Surrogate-model predictions

Within ML-HSE06, a La_{Hf}-Te_{O} pair in monoclinic hafnium oxide (remark: shallow levels aren't counted) is found to have a trap level Et − Ev (3+/+) of 1.53 eV.